These calculated values have been blurred a little, so none is exact

## monoclinic HfO2 (P21/c), W on Hf's site next to a vacancy of Hf
approximate HSE06 results
remark: W_Hf–v_Hf(+2) can rearrange into a lower defect; the host may rearrange around W_Hf–v_Hf(+2); a lower state of W_Hf–v_Hf(+2) may be missing; W_Hf–v_Hf can rearrange into a lower defect; the host may rearrange around v_Hf(0)
binding energy (positive if they attract) (W_Hf(+2) + v_Hf(0) → W_Hf–v_Hf(+2)): -0.27 eV

## 3C-carborundum, Hᵢ-Hᵢ pair
approximate HSE06 results
binding energy (positive if they attract) (Fermi level at mid-gap): 0.51 eV

## hexagonal gallium mononitride, As_N-In_Ga pair
approximate HSE06 results
binding energy (positive if they attract) (Fermi level at the valence band's top): -0.02 eV

## alpha-quartz silicon(IV) oxide (P3₂21), Hf_Si-Mg_Si pair
approximate HSE06 results
remark: the host may rearrange around Hf_Si–Mg_Si(0); the host may rearrange around Mg_Si(+1); a lower state of Mg_Si(+1) may be missing
binding energy (positive if they attract) (Fermi level at the valence band's top): 0.82 eV